Machine-learning estimates, not calculations

ML-predicted r²SCAN+rVV10 gives R-3m Bi(01-15) on P63mc MgTe(10-10) (remark: this method failed a lab check: work of separation) a work of separation of 0.43 J/m².